Estimated by a model fitted to DFT

wurtzite GaN, first-neighbour pair formed by Ag on the Ga sublattice and Li on the Ga sublattice / estimated HSE06 / binding energy with the Fermi level at mid-gap: -0.21 eV
3C-SiC, N_Si substitutional defect in the first coordination shell of the S-on-C substitution / ML-HSE06 / pair binding energy (N_Si(0) + S_C(+2) + 2 e⁻ → N_Si–S_C(0)): 2.32 eV
diamond-cubic germanium, defect pair of a substitutional silicon dopant and a substitutional vanadium dopant / ML-estimated hybrid DFT (HSE06) / E_b (Si_Ge⁰ + vanadium_Ge⁺ → (Si_Ge-vanadium_Ge)⁺, > 0 is attractive): -0.02 eV
bixbyite In2O3, interstitial Li paired with an extra, interstitial O atom / ML-HSE06 / binding energy for Li_i(+1) + O_i(+1) → Li_i–O_i(+2): -0.2 eV
2H-WSe2, Hf substituting for W paired with a Ta atom occupying a W site / ML-estimated HSE06 / binding energy evaluated at the conduction band's bottom: -0.94 eV
rutile SnO2, Y on the Sn site beside an I_O substitution / estimated HSE06 / binding energy, neutral complex from neutral partners: 2.95 eV
monoclinic HfO2 (P21/c), interstitial O paired with one In atom in place of a host Hf atom at nearest-neighbour distance / surrogate HSE06 / binding energy (positive if they attract) (Fermi level at the host's own trapped hole's level): 0.45 eV
HfZrO4 (Pc), one Sr atom in place of a host Hf atom and Ge on the Hf sublattice on neighbouring sites, an ordered alloy / estimated HSE06 (remark: shallow levels aren't counted) / +1/0 level relative to the VBM: 0.65 eV
InGaZnO4 (P2/m), nearest-neighbor pair of interstitial Cr and a Ge_Zn substitution, an ordered alloy / estimated HSE06 / pair binding energy (Ge_Zn(+2) + Cr_i(+2) → Ge_Zn–Cr_i(+4)): -1.27 eV
GeO2, C_O-V_O pair in the +2 charge state, rutile / surrogate HSE06 / rate-limiting migration barrier: 2.59 eV
Cu2O (Pn-3m), S_O substitution next to an extra, interstitial nitrogen atom / surrogate HSE06 / binding energy (positive if they attract) (S_O(0) + N_i(+1) → S_O–N_i(+1)): 0.27 eV
monoclinic ZrO2, Mo at a Zr site paired with a Sc_Zr substitution / ML-estimated HSE06 / energy gain upon Mo_Zr(0) + Sc_Zr(-1) → Mo_Zr–Sc_Zr(-1): 0.07 eV
zinc-blende ZnS, H at an interstitial site and the Mn interstitial on neighbouring sites / ML-estimated HSE06 / binding energy (positive if they attract) (H_i(+1) + Mn_i(0) → H_i–Mn_i(+1)): 1.37 eV
wurtzite AlN (P63mc), Mg on Al's site next to interstitial Na / ML-HSE06 (remark: shallow levels aren't counted) / ε(+1/0) referenced to the valence band edge: 0.2 eV
Si2N2O (Cmc21), single Ga atom replacing N and Sb occupying one Si site side by side / ML-predicted HSE06 / pair binding energy at total charge +1: 1.15 eV
bulk hexagonal BN, Sn_B-Sr_B pair / ML-HSE06 / binding energy (positive if they attract) (Sn_B(0) + Sr_B(-1) → Sn_B–Sr_B(-1)): 0.94 eV
CaF2, diffusing Pd interstitials in charge state +2, fluorite-type / ML-estimated HSE06 / activation energy for migration: 2.02 eV
anatase TiO2, Si occupying one O site as a nearest neighbour of Ni at an interstitial site / ML-predicted HSE06 (remark: shallow levels aren't counted) / energy of the +2/+1 transition above the valence band top: 2.87 eV
2H-MoS2, interstitial O and the In-on-Mo substitution on neighbouring sites / estimated HSE06 / binding energy of the complex formed via In_Mo(-1) + O_i(0) → In_Mo–O_i(-1): 0.01 eV
tetragonal SrTiO3 (I4/mcm), Cl-on-O substitution paired with the Be_Sr substitutional defect at nearest-neighbour distance / ML-HSE06 (remark: shallow levels aren't counted) / distance of the +3/+1 level below the conduction band: 2.95 eV
c-Si, Sb on Si's site next to Ti on Si's site / ML-HSE06 / equilibrium binding energy at the conduction band's bottom: 0.18 eV
In0.5Ga0.5As, with In and Ga in alternate (001) planes (the real alloy is mostly random), nearest-neighbor pair of Zn substituting for Ga and substitutional Si on the Ga sublattice / ML-estimated HSE06 / binding energy for all-neutral constituents: 0.92 eV
c-BAs, N at an As site beside F on the As site / ML-estimated HSE06 (remark: shallow levels aren't counted) / location of ε(0/-1) above the valence band edge: 1.39 eV
zinc-blende ZnTe, interstitial Be paired with an extra, interstitial Cu atom / estimated HSE06 / binding energy at E_F = the conduction band's bottom: 0.46 eV
wurtzite ZnO, 1NN complex of Te at a site normally held by O with P on the Zn sublattice / estimated HSE06 / charge-conserving binding energy for P_Zn(+1) + Te_O(0) → P_Zn–Te_O(+1): 0.66 eV
zinc-blende AlAs, Na on the Al site next to Nb on the Al site / ML-predicted HSE06 (remark: shallow levels aren't counted) / transition level below conduction band (+1/0): 1.79 eV
Al2O3 (C2/m), Ta migration by the interstitial mechanism, θ-phase, charge +2 / ML-estimated r2SCAN / migration enthalpy: 1.6 eV
alpha-quartz SiO2 (P3221), one Li atom in an interstitial position with one O atom in an interstitial position as its nearest neighbour / ML-predicted HSE06 / binding energy (attraction positive) for Li_i(+1) + O_i(0) → Li_i–O_i(+1): 0.24 eV
rhombohedral LaAlO3, Ag_Al-V_La complex / ML-estimated HSE06 / complex binding energy for total charge -5: -0.79 eV
rock-salt MgO, single S atom replacing O and one Cr atom in an interstitial position side by side / ML-predicted HSE06 / binding energy of the 0 complex: 0.42 eV
cubic Sc2O3 (Ia-3), W occupying one Sc site and Na occupying one Sc site on neighbouring sites / ML-estimated HSE06 (remark: shallow levels aren't counted) / transition level above valence band (-1/-2): 5.23 eV
beta-Ga2O3, Te_O-Mn_i pair / surrogate HSE06 (remark: shallow levels aren't counted) / energy of the +3/+2 transition above the valence band top: 1.4 eV